Calculated results with some random noise added

Formula, System, Method, Diffusion barrier (within the (0 0 1) plane) [eV]
BN, "F in interstitial configuration in charge state -1, hexagonal", approximate HSE06, 0.36